Compound & Space group & System & Functional & ΔM_tot [Bohr magnetons] \\
\hline
In2O8PV & I-4m2, no. 119 & neutral missing oxygen atom, O-rich chemical potentials & ML-r²SCAN & 0.00 \\